Estimated by a model fitted to DFT

| crystal | space group | case | theory | remark | result |
|---|---|---|---|---|---|
| Cu2O | Pn-3m | extra Ni atom between lattice sites and an extra Ni atom between lattice sites side by side | surrogate HSE06 | shallow levels aren't counted | E(+2/+1) − E_VBM 0.34 eV |
| monoclinic HfO2 | P21/c | K on the Hf site next to substitutional Lu on the Hf sublattice | estimated HSE06 | shallow levels aren't counted | ε(-1/-2) − E_V 1.24 eV |
| bulk 2H-WS2 | - | complex of substitutional Mo on the W site and Si occupying one W site at nearest-neighbour separation | ML-HSE06 | - | fixed-charge binding energy (q = -1) -0.13 eV |
| α-Al2O3 | - | nearest-neighbour configuration of substitutional Cl on the O site and a single W atom replacing Al | ML-predicted HSE06 | shallow levels aren't counted | transition level above valence band (+1/0) 5.83 eV |
| wurtzite GaN | - | complex of a Cd_Ga substitution and an O_i interstitial | surrogate HSE06 | shallow levels aren't counted | energy of the +1/0 transition above the valence band top 0.36 eV |
| rutile SnO2 | P42/mnm | C_O-Sc_Sn pair | estimated HSE06 | shallow levels aren't counted | charge transition level (+3/+1) below the conduction band minimum 0.86 eV |
| diamond-cubic Ge | - | Ga substituting for Ge next to an extra, interstitial N atom | ML-predicted HSE06 | - | binding energy for all-neutral constituents 1.02 eV |
| anatase TiO2 | - | Ni on Ti's site next to Sc on Ti's site | ML-HSE06 | shallow levels aren't counted | transition level above valence band (0/-1) 1.14 eV |